To the reader: each result here is what a machine-learned model estimates the named functional would give, not a calculation or measurement. Some random noise has been added.

In this work, the pair binding energy (neutral charge states, negative if unbound) for the 1NN complex of the N-on-Ge substitution with interstitial Ag in SiGe, ordered as zinc blende (the real alloy is random) at the ML-HSE06 level is about 1.7 eV.
Here the binding energy (separated minus paired, all defects neutral) for the Co interstitial paired with N at a site normally held by P at nearest-neighbour distance in InP is given by ML-HSE06 as 1.2 eV.
Note that the ML-r2SCAN energy of segregation (dopant at the optimal interface site minus dopant in the semiconductor) for a single Te atom replacing Si at an interface site in the HfMo2/Si(001) stack (remark: an idealized interface) is about -3.0 eV.
Using ML-r2SCAN, we find that the segregation energy (best interface site versus semiconductor bulk, negative values favour pile-up) for substitutional Te at an interface site in the Ca/Ge(001) stack (remark: an idealized interface) is -2.9 eV.
The ML-HSE06 functional places the neutral binding energy (referenced to the two isolated neutral defects, positive if pairing is favoured) for a defect pair in silicon with F occupying one Si site next to Ga on a host lattice site at 1.36 eV.
Q: What is the ML-HSE06 pair binding energy (neutral charge states, negative if unbound) for Sn on the Si sublattice paired with an extra Fe atom between lattice sites at nearest-neighbour distance in SiGe, ordered as zinc blende (the real alloy is random)? A: 0.1 eV.
The binding energy (neutral pair relative to its separate neutral parts, positive if bound) obtained with ML-HSE06 for substitutional Hf on the B site and a single Ag atom replacing B in adjacent positions in the BN (P63/mmc) lattice is about 5.0 eV.
Turning to Pb(001) deposited over 1.33 ML of N on NiSi(111) (MnP structure) (remark: not checked against measurements), the ML-r2SCAN relaxed interfacial work of separation amounts to about 0.52 J/m2.
This section concerns a single B interstitial and Cd occupying one Ge site in adjacent positions in the Ge (Fd-3m) lattice, whose binding energy (cost of moving the two defects far apart, all species neutral) in ML-HSE06 is 1.4 eV.
